Output of a DFT surrogate for real and hypothetical materials

ML-DFT-HSE06 predicts that Ba4Zn [I4/mmm] has a predicted band gap of 0.00 eV.
ML-DFT-r2SCAN gives the (001) surface of BaMg2Sn3O9 [Immm] an ionization potential of 5.54 eV.
ML-r2SCAN+rVV10 predicts that amorphous Sc₂₈.₃Al₁₃.₉O₄₆.₈N₁₁ (remark: a learned potential made the glass) has a formation energy of -3.19 eV/atom.
ML-RPBE predicts that the (110) surface of Rh3Al5O12 [Ia-3d] has an adsorption energy of C by RPBE of 2.62 eV.